# Approximate values from a learned model for possibly hypothetical materials (not calculations)

Task: estimate the ML-r2SCAN+rVV10 with HSE06 band edges result for the hexagonal MoTe2(0001)/cubic Dy2O3(110) heterojunction (remark: 4f levels left out).
Answer: ΔE_v (MoTe2 relative to Dy2O3) 1.10 eV

Q: What does ML-r2SCAN+rVV10 with HSE06 band edges give for the cubic Si(110)/cubic Si(111) heterojunction?
A: The ΔE_v (film relative to the substrate) is -0.11 eV.

Task: estimate the ML-r2SCAN+rVV10 with HSE06 band edges result for the orthorhombic Sb2Se3(101)/tetragonal BiOI(001) heterojunction.
Answer: ΔE_v (Sb2Se3 relative to BiOI) 1.16 eV

Q: What does ML-r2SCAN+rVV10 with HSE06 band edges give for the YAgO2(10-10) [P63/mmc]/hexagonal InN(10-10) heterojunction?
A: The ΔE_v (YAgO2 relative to InN) is -0.63 eV.

Task: estimate the ML-r2SCAN+rVV10 with HSE06 band edges result for the cubic InSb(111)A/InSe(0001) [P63/mmc] heterojunction.
Answer: ΔE_v (InSb relative to InSe) 1.43 eV

Q: What does ML-r2SCAN+rVV10 with HSE06 band edges give for the monoclinic Ag2SiS3(001)/hexagonal MoSe2(0001) heterojunction?
A: The ΔE_v (Ag2SiS3 relative to MoSe2) is -0.39 eV.

Q: What does ML-r2SCAN+rVV10 with HSE06 band edges give for the orthorhombic RuP2(010)/orthorhombic BaPdS2(010) heterojunction?
A: The ΔE_v (RuP2 relative to BaPdS2) is -0.12 eV.

Q: What does ML-r2SCAN+rVV10 with HSE06 band edges give for P63/mmc MoSe2(0001) on F-43m CdS(100)?
A: The ΔE_v (MoSe2 relative to CdS) is 0.41 eV.

Q: What does ML-r2SCAN+rVV10 with HSE06 band edges give for the cubic ScAuSn(110)/cubic PbTiO3(100) heterojunction?
A: The ΔE_v (ScAuSn relative to PbTiO3) is 2.75 eV.

Task: estimate the ML-r2SCAN+rVV10 with HSE06 band edges result for the trigonal AlAsO4(0001)/rhombohedral Tl2O(0001) heterojunction.
Answer: ΔE_v (AlAsO4 relative to Tl2O) -3.78 eV

Q: What does ML-r2SCAN+rVV10 with HSE06 band edges give for P42/nmc HgI2(001) on Fm-3m KCl(100)?
A: The ΔE_v (HgI2 relative to KCl) is 1.11 eV.

Task: estimate the ML-r2SCAN+rVV10 with HSE06 band edges result for the cubic CsBr(100)/tetragonal Cu2ZnSnS4(100) heterojunction.
Answer: ΔE_v (CsBr relative to Cu2ZnSnS4) -0.79 eV

Q: What does ML-r2SCAN+rVV10 with HSE06 band edges give for the monoclinic ScAl3N4(010) [wurtzite (11-20)]/cubic InAs(110) heterojunction?
A: The ΔE_v (ScAl3N4 relative to InAs) is -1.76 eV.

Q: What does ML-r2SCAN+rVV10 with HSE06 band edges give for the cubic LiZnP(110)/tetragonal AgGaS2(110) heterojunction?
A: The ΔE_v (LiZnP relative to AgGaS2) is 0.98 eV.

Task: estimate the ML-r2SCAN+rVV10 with HSE06 band edges result for the cubic Na2S(110)/orthorhombic YF3(010) heterojunction.
Answer: ΔE_v (Na2S relative to YF3) 4.67 eV

Task: estimate the ML-r2SCAN+rVV10 with HSE06 band edges result for the tetragonal CdSnP2(110)/cubic Cs2TeBr6(111) heterojunction.
Answer: ΔE_v (CdSnP2 relative to Cs2TeBr6) 1.39 eV